Surrogate-model predictions

Within ML-predicted r2SCAN, V_O-mediated Br_O diffusion in rock salt MgO in Fm-3m (charge state -1) is found to have a migration barrier of 4.9 eV. V_Ga-mediated W_Ga diffusion in zinc blende GaAs in F-43m (charge state -2) was studied in ML-predicted r2SCAN, where its migration barrier equals 2.35 eV. Within estimated HSE06, V_C-mediated As_C diffusion in diamond-cubic C in Fd-3m (charge state +1) is found to have a migration barrier of 9.34 eV. Within estimated r2SCAN, diffusion of interstitial vanadium in monoclinic HfO2 in P21/c (charge state +3) is found to have a migration barrier of 2.56 eV. Within ML-estimated HSE06, diffusion of interstitial Re in wurtzite GaN in P63mc (charge state +2) is found to have a migration barrier of 1.45 eV. Within estimated r2SCAN, diffusion of interstitial Nb in β-Ga2O3 in C2/m (charge state +2) is found to have a migration barrier of 1.13 eV. Within estimated r2SCAN, W migration by the interstitial mechanism in MoS2 in P63/mmc (bulk 2H, charge 0) is found to have a migration barrier of 1.47 eV. B migration by the interstitial mechanism in InGaAs2 in P-4m2 (ordered zinc-blende, charge +3) was studied in surrogate r2SCAN, where its migration barrier equals 1.11 eV. Diffusion of interstitial Cr in bulk 2H-WS2 in P63/mmc (charge state +3) was studied in surrogate r2SCAN, where its migration barrier equals 1.29 eV. V_Si-mediated C_Si diffusion in fluorite-type NiSi2 in Fm-3m was studied in estimated r2SCAN, where its migration barrier equals 1.63 eV. Within ML-estimated r2SCAN, diffusion of interstitial Mo in zinc blende AlAs in F-43m (charge state 0) is found to have a migration barrier of 1.47 eV. Sb migration by the interstitial mechanism in Si3N4 in P63/m (β-phase, charge +1) was studied in surrogate r2SCAN, where its migration barrier equals 0.09 eV. Diffusion of interstitial Ge in garnet Y3Al5O12 in Ia-3d (charge state -2) was studied in ML-r2SCAN, where its migration barrier equals 1.09 eV. Diffusion of interstitial Ag in tetragonal ZrO2 in P42/nmc (charge state +1) was studied in surrogate r2SCAN, where its migration barrier equals 1.64 eV. Diffusion of interstitial Ta in zinc blende ZnTe in F-43m (charge state +3) was studied in ML-r2SCAN, where its migration barrier equals 1.54 eV. V_C-mediated As_C diffusion in 4H-SiC in P63mc (charge state -1) was studied in ML-estimated HSE06, where its migration barrier equals 3.97 eV.